| crystal | symmetry | method | ρ·λ [×10⁻¹⁶ Ω m²] |
|---|---|---|---|
| GaFe3AsRh3 | P-31c, #163 | ML-r2SCAN | 15.6 |
| SrGe4Ir | Cmcm, #63 | ML-r2SCAN | 18.9 |